YRhInAl4 in P4/mmm by ML-r²SCAN -> reflectance at 550 nm 50.6 %
intermetallic Ni2CuAu in I-4m2 by ML-r²SCAN -> reflectance at 550 nm 62.5 %
CoBSb12Pd5Au4 in P-43m by ML-r²SCAN -> reflectance at 550 nm 61.7 %
Pt6Y in I4/mmm by ML-r²SCAN -> reflectance at 550 nm 61.1 %
LaAl4As5 (lanthanum aluminum arsenide) in Immm by ML-r²SCAN -> reflectance at 550 nm 37.9 %
Pd8Sb2Se in Pc by ML-r²SCAN -> reflectance at 550 nm 52.9 %
Ba2MoBiN in P21/m by ML-r2SCAN+rVV10 -> reflectance at 550 nm 37.8 %
intermetallic PtGa in P4/mmm by ML-r²SCAN -> reflectance at 550 nm 50.1 %
EuAs2Ge2 in I4/mmm by ML-r²SCAN -> reflectance at 550 nm 43.4 %
intermetallic Ca4Ga9La13 in P-6m2 by ML-r²SCAN -> reflectance at 550 nm 59.4 %
Sc2Er2N3 (scandium erbium nitride) in C2/m by ML-r²SCAN -> reflectance at 550 nm 28.6 %
intermetallic SrIrSn4 in Cmcm by ML-r²SCAN -> reflectance at 550 nm 58.7 %
intermetallic Ca2NiZn3Ga4 in P-4m2 by ML-r²SCAN -> reflectance at 550 nm 59.2 %
Ir12Sn3AgCu2Zn4Mg2 in I4/mmm by ML-r²SCAN -> reflectance at 550 nm 49.6 %
NiBeH4Se4 in C2/m by ML-r2SCAN+rVV10 -> reflectance at 550 nm 25.8 %
intermetallic BaZnBi2 in P4/nmm by ML-r2SCAN+rVV10 -> reflectance at 550 nm 42.0 %
intermetallic Hf3Ru4Ga in Pmmm by ML-r²SCAN -> reflectance at 550 nm 47.9 %
Al7FeAg42Te7Os in P4/mmm by ML-r²SCAN -> reflectance at 550 nm 60.3 %
intermetallic Nd5Y2 in C2/m by ML-r²SCAN -> reflectance at 550 nm 60.3 %
Y2IrCoAl4 in Amm2 by ML-r²SCAN -> reflectance at 550 nm 50.8 %
intermetallic Nb4Fe in I4/mmm by ML-r²SCAN -> reflectance at 550 nm 62.0 %
Ba2In2BiAs (barium indium bismuth arsenide) in P-6m2 by ML-r2SCAN+rVV10 -> reflectance at 550 nm 44.7 %
Ca3In2N2 (calcium indium nitride) in P1 by ML-r²SCAN -> reflectance at 550 nm 39.7 %
Ba3AgSb4 (barium silver antimonide) in Immm by ML-r2SCAN+rVV10 -> reflectance at 550 nm 37.3 %